# Values estimated by a neural network for materials that may not exist (not calculations)

tetragonal AgCo<sub>2</sub>Ti in P4/mmm by ML-r2SCAN => ε″ (interband, 0.5 eV) 29
Ca2Cu7Al in P-4m2 by ML-r2SCAN => ε″ (interband, 0.5 eV) 102
tetragonal GaNbRu<sub>2</sub> in P4/mmm by ML-r2SCAN => ε″ (interband, 0.5 eV) 17
La2Pd4Ga3Se in P-4m2 by ML-r2SCAN => ε″ (interband, 0.5 eV) 77